Task: estimate the ML-r2SCAN+rVV10 result for a-(Al2O3)0.331(La2O3)0.208(ZrO2)0.323(SiO2)0.138 (remark: a learned potential made the glass).
Answer: density (d) 4.6 g cm⁻³